Ni2HfZrS6 in R3m | ML-r2SCAN+rVV10 | plasma energy 1.16 eV
MnPdAu in P1 | ML-r2SCAN | plasma energy 4.14 eV
Hf2AuZnGe2 in Pmc21 | ML-r2SCAN | plasma energy 2.99 eV
HfZn5Co4Pt4Au in Cm | ML-r2SCAN | plasma energy 3.78 eV
MgCoGa11 in C2/m | ML-r2SCAN | plasma energy 5.40 eV
Sc2Be6Te13W2Se3 in P21/m | ML-r2SCAN+rVV10 | plasma energy 1.21 eV
SrMgCuZn2 in R-3m | ML-r2SCAN | plasma energy 5.58 eV
La6Zn7 in R-3m | ML-r2SCAN | plasma energy 3.01 eV
Sr2Pd5Ga5 in P321 | ML-r2SCAN | plasma energy 3.53 eV
CoAlB in Amm2 | ML-r2SCAN, from the Fermi surface | average plasma frequency ω_p 3.34 eV
InTa2WSe6 in P-6 | ML-r2SCAN | plasma energy 1.93 eV
CaRh2Ga3 in Cmcm | ML-r2SCAN | plasma energy 3.91 eV
Mn2Fe2Mg in C2/m | ML-r2SCAN | plasma energy 2.94 eV
KSr4Si4Ag3As6N2 in I-4m2 | ML-r2SCAN | plasma energy 2.01 eV
Rh3PdAl4 in Pmmm | ML-r2SCAN | plasma energy 5.03 eV
Hf5Al2Ga3Ni5Pt5 in F-43m | ML-r2SCAN | plasma energy 2.52 eV